# Machine-learning estimates for possibly hypothetical materials

Q: What does ML-r²SCAN+rVV10 give for MgSb2Te4 (C2/m)?
A: The electron density-of-states effective mass is 0.42 m_e.

Q: What does ML-r²SCAN+rVV10 give for Ta4FeS3 (P4/nmm)?
A: The elastic stiffness constant C11 is 251 GPa.

Q: What does ML-DFT-r2SCAN give for GaVO4 (Pmn2_1)?
A: The electron effective mass along the c axis is 8.3 m_e.

Task: estimate the ML-DFT-r2SCAN result for MgCr2V2Se8 (Imm2).
Answer: elastic anisotropy (universal index) 0.59

Q: What does ML-r²SCAN+U give for Sr4Fe3WO12 (P4/mmm)?
A: The net magnetization is 0.398 T.

Task: estimate the ML-DFT-r2SCAN result for Y5Au2Sb (I4/mcm).
Answer: interband imaginary permittivity ε″ at 1.5 eV 19.7

Task: estimate the ML-DFT-r2SCAN result for Gd2CrGeO8 (P4/m).
Answer: predicted smallest direct gap 1.70 eV

Task: estimate the ML-DFT-r2SCAN result for TaCu2Ni6Pt9N2 (P4/mmm).
Answer: predicted band gap in the presence of spin-orbit coupling 0.00 eV

Task: estimate the ML-DFT-r2SCAN result for WNi2Ga (P4/mmm).
Answer: reflection dip wavelength λ_dip 465 nm

Task: estimate the ML-DFT-r2SCAN result for Na2ZnO4 (I4_1/a).
Answer: phonon free energy F_ph(50 K) 57.5 meV/atom

Q: What does ML-DFT-r2SCAN give for Sc2FeMn (Fm-3m)?
A: The abs(P(E_F)) is 44.8 %.

Task: estimate the ML-r²SCAN+rVV10 with HSE06 band edges result for P-62m CaAgP(0001) on Fm-3m BaS(100).
Answer: conduction band offset E_c(CaAgP) − E_c(BaS) -0.02 eV

Task: estimate the ML-r²SCAN+U result for SrMn(CO3)2 (P-1) (at 300 K).
Answer: lattice contribution to the thermal conductivity with 100 nm grains 2.02 W/m-K

Q: What does ML-DFT-r2SCAN give for La5AuTe4 (I4/mmm)?
A: The percentage of solar radiation absorbed by an opaque slab is 56.9 %.

Task: estimate the ML-r²SCAN+U and HSE06 result for MnNbSiO5 (Pnnm).
Answer: frequency of the most intense IR-active phonon 831 cm-1

Q: What does ML-DFT-r2SCAN give for CrRhB (Fmmm)?
A: The E_coh is 5.36 eV/atom.